# Properties predicted by machine learning for possibly hypothetical materials (not simulated directly)

Sr2Pd3AuPt4 [P-4m2] by ML-r2SCAN => SOC-corrected cohesive energy 4.5 eV atom⁻¹
Cd2Zn5FeYS9 [C2/c] by ML-r2SCAN => μ_0M_s 0.00 T